Estimated by a model fitted to DFT

Task: estimate the ML-predicted r²SCAN+rVV10 result for I-4 Ni3P(101) on P63/mmc Ti(0001).
Answer: work of separation 4.83 J/m²

Task: estimate the ML-predicted r²SCAN+rVV10 result for YCu5(0001) [P6/mmm] on top of NbSe2(0001) [P63/mmc].
Answer: work of separation 2.06 J/m²